Values estimated by a neural network for possibly hypothetical materials:

When Os3Al on amorphous SiO2 is calculated with ML-DFT-r2SCAN (remark: a learned potential made the glass; this method failed a lab check), the metal gate effective work function is 4.32 eV.
We ran ML-DFT-r2SCAN on amorphous Al2O3 with a crystalline ReTi metal gate, with 7 O/nm² at the interface (remark: a learned potential made the glass; this method failed a lab check) and found that its metal gate effective work function is 4.42 eV.